Estimated by a model fitted to DFT

Q: What does ML-predicted HSE06 give for the (Ti(Ga)–La(Ga)) defect complex in wurtzite gallium(III) nitride?
A: The complex binding energy (EF = Ev + Eg/2, positive if bound) is 0.26 eV.

Q: What does estimated HSE06 give for Ag on Si's site next to Ge on Si's site in 3C-SiC (space group F-43m)?
A: The complex binding energy (neutral defects, positive if bound) is -0.09 eV.

Task: estimate the estimated HSE06 result for a vacancy of O next to interstitial C in hexagonal La2O3 (space group P-3m1).
Answer: complex binding energy ((V(O)–C(i)) (q = 0) formed from V(O) (q = +2) + C(i) (q = -2), positive if bound) 2.33 eV

Task: estimate the surrogate HSE06 result for the (Si(i)–Fe(i)) defect complex in diamond cubic elemental silicon.
Answer: complex binding energy ((Fe(i)–Si(i)) (q = 0) formed from Fe(i) (q = 0) + Si(i) (q = 0), positive if bound) 1.55 eV

Q: What does estimated HSE06 give for the (H(i)–F(i)) defect complex in polar orthorhombic hafnium dioxide (space group Pca2_1)?
A: The complex binding energy (Fermi level at the host's own trapped hole's level, positive if bound) is -0.17 eV.

Task: estimate the ML-predicted HSE06 result for the (Ta(Ge)–Na(Ge)) defect complex in alpha-quartz germanium oxide (space group P3_121).
Answer: complex binding energy (Fermi level at the host's own trapped hole's level, positive if bound) -0.18 eV

Q: What does surrogate HSE06 give for the (Fe(i)–Cu(In)) defect complex in CuAu-I ordered In0.5Ga0.5As (space group P-4m2) (ordered alloy phase)?
A: The complex binding energy (EF = Ev + Eg/2, positive if bound) is 0.96 eV.

Task: estimate the ML-predicted HSE06 result for the (N(P)–F(P)) defect complex in cubic gallium(III) phosphide.
Answer: complex binding energy (neutral defects, positive if bound) 0.43 eV